Estimates from a network trained on simulations for possibly hypothetical materials (not simulated directly).

Calculations on SrInCuPd in P2/m with ML-r2SCAN+rVV10 yield a formation energy of -0.5 eV per atom.
Calculations on the (001) surface of NdAg4Zn8 in I4/mmm with ML-DFT (r2SCAN) yield a surface energy of 1.1 J/m².
With ML-DFT (r2SCAN), we obtain for amorphous SiO2/HfO2 with a dipole layer of W oxide (3.6×10¹⁴ cations/cm²) (remark: a learned potential made the glass; this method failed a lab check; the HfO2 is largely crystalline) a threshold shift of -0.22 V.
With ML-PBEsol with spin–orbit coupling, we obtain for Mg3SbC in Pm-3m a resistivity at 300 K of 33 μΩ cm.